Q: What does ML-r2SCAN+rVV10 give for double-layer MnCl3 (remark: this method failed a lab check)?
A: The work of adhesion is 0.203 J/m².

Q: What does ML-r2SCAN+U give for Ca2GeF6 (space group P42/mnm, tetragonal) (remark: without LO-TO splitting)?
A: The top zone-centre optical mode is 457 1/cm.

Task: estimate the ML-r2SCAN+rVV10 result for a (201)-oriented surface of GaSbO4 (space group P-421m, tetragonal).
Answer: surface formation energy 1.70 J/m²

Task: estimate the ML-r2SCAN+rVV10 result for RbTaS3 (space group Pnma).
Answer: conduction-band effective mass 1.04 m_e

Task: estimate the ML-DFT-r2SCAN result for Ba2AgReO6 (space group I4/m).
Answer: static k value 28.4

Q: What does an ML model of a dielectric-dependent hybrid+SOC give for the β-Al0.25In0.5Ga1.25O3/β-(AlxIn1−x)2O3 (x = 0.75) heterojunction, (010) orientation, at the in-plane lattice constant of β-In0.25Ga1.75O3 (remark: this method failed a lab check)?
A: The electron barrier from β-Al0.25In0.5Ga1.25O3 into β-Al1.5In0.5O3 is 1.08 eV.

Task: estimate the ML-r2SCAN+U result for a (010)-oriented surface of NaFeMo2O8 (space group C2/c, monoclinic) (from the bulk band edges).
Answer: VBM depth below vacuum 8.21 eV

Q: What does an ML model of a dielectric-dependent hybrid+SOC give for the KxNa1−xTaO3 (x = 0.5)/PbTiO3 heterojunction, (001) orientation, at the in-plane lattice constant of BaZr0.5Ti0.5O3 (remark: this method failed a lab check)?
A: The hole barrier from K0.5Na0.5TaO3 into PbTiO3 is -0.97 eV.

Q: What does ML-r2SCAN+rVV10 give for amorphous Mg0.56B0.44O0.476N0.496 (remark: a learned potential made the glass)?
A: The density (d) is 2.59 g/cm³.

Task: estimate the ML-r2SCAN with HSE06 band edges result for a Pb-for-Bi substitution in BaBiBS4 (space group C2/m, monoclinic) (in the growth environment that most promotes this defect) (remark: further charges may be stable).
Answer: formation energy for E_F in the middle of the band gap 0.02 eV

Q: What does ML-r2SCAN+U give for Mn2HfWO8 (space group Cmmm, orthorhombic)?
A: The effective mass (holes) is 1.89 m_e.

Task: estimate the ML-r2SCAN+rVV10 result for a neutral Te vacancy in ZnCu2SnTe2S2 (space group R3m) (Te-rich).
Answer: formation energy 1.19 eV